Surrogate-model predictions for known or invented materials (not first-principles results):

compound & space group & system & functional & result \\
\hline
SrLa2CdO5 & Cc & (010) surface & ML-r²SCAN & scalar surface stress ½ Tr f (positive if tensile) 0.17 N/m \\
tetragonal Ti$_2$O$_7$S & I4/mmm & - & ML-r2SCAN+rVV10 and r2SCAN & hole Fröhlich coupling constant 4.8 \\